Learned estimates of DFT results for known or invented materials (not calculations)

| crystal | method | unrelaxed work of separation [J/m²] |
|---|---|---|
| monolayer ZrS2 on Cu(111) | ML-r2SCAN+rVV10 | 1.2 |
| Ru(0001) contact to ML SnSe2 | ML-r2SCAN+rVV10 | 5.2 |
| monolayer TiS3 on In(101) | ML-r2SCAN+rVV10 | 0.5 |
| monolayer HfSe2 on HfN(100) | ML-r2SCAN+rVV10 | 1.6 |
| Al(100) contact to ML GaS | ML-r2SCAN+rVV10 | 0.3 |
| monolayer ZrNCl on CuZn(110) | ML-r2SCAN+rVV10 | 0.3 |
| Ru(11-20) contact to ML SnSe2 | ML-r2SCAN+rVV10 | 6.4 |
| Pd(110) contact to ML SnO | ML-r2SCAN+rVV10 | 2.6 |
| Ag(111) contact to ML Sb2Te3 | ML-r2SCAN+rVV10 | 0.8 |
| AuIn2(111) contact to ML WSe2 | ML-r2SCAN+rVV10 | 0.4 |
| Rh(111) contact to ML phosphorene | ML-r2SCAN+rVV10 | 3.8 |
| RhTe2 contact to ML PtTe2 | ML-r2SCAN+rVV10 | 0.5 |